Surrogate-model predictions

Q: What does ML-estimated r²SCAN+rVV10 give for C2/m TaSb2(001) on P63/mmc BN(0001) (remark: this method failed a lab check: work of separation)?
A: The separation work is 0.37 J/m^2.

Task: estimate the ML-estimated r²SCAN+rVV10 result for Fm-3m InTe(100) on Pa-3 MgTe2(100) (remark: this method failed a lab check: work of separation).
Answer: separation work 0.36 J/m^2

Q: What does ML-estimated r²SCAN+rVV10 give for I4/m Nb5Te4(110) on P4/nmm ZrSiSe(001)?
A: The separation work is 0.43 J/m^2.

Task: estimate the ML-estimated r²SCAN+rVV10 result for Fm-3m Pb(100) on P21/m Pt6Si5(001).
Answer: separation work 1.89 J/m^2